# Surrogate-model predictions for materials that may not exist

ML-r2SCAN with HSE06 band edges run on orthorhombic bismuth metasilicate [No. 36], chlorine atom occupying an oxygen lattice site, growth conditions giving the lowest defect formation energy (remark: further charges may be stable) finished: defect formation energy with EF halfway between the VBM and CBM = 2.31 eV
ML-r2SCAN run on Y2ThSiON4(310) [No. 36], from the bulk band edges finished: ionisation energy = 4.12 eV
ML-DD-RSH-CAM run on GeSe [Pnma], Al on Ge's site (remark: further charges may be stable) finished: trap level Et − Ev (0/−1) = 0.89 eV
ML-r2SCAN run on magnesium in hexagonal close-packed cobalt at 450 K finished: segregation free energy at grain boundaries (ΔF_seg) = -0.48 eV
ML-r2SCAN with hybrid band edges run on interface between amorphous Ti0.6Zr0.4O2 and GaP (remark: a learned potential made the glass; this method failed a lab check) finished: conduction band offset (CBO, Ti0.6Zr0.4O2 minus GaP) = 0.29 eV
ML-HSE06 + spin-orbit coupling run on Ge0.9375Sn0.0625/Si0.375Ge0.625 on Si(001) (remark: this method failed a lab check) finished: CBO (Si0.375Ge0.625 relative to Ge0.9375Sn0.0625) = -0.11 eV
ML-r2SCAN run on Zr3YO [No. 221] finished: unscreened plasma frequency = 4.40 eV
ML-r2SCAN run on Hf3TaRu4 [No. 229] finished: unscreened plasma frequency = 4.48 eV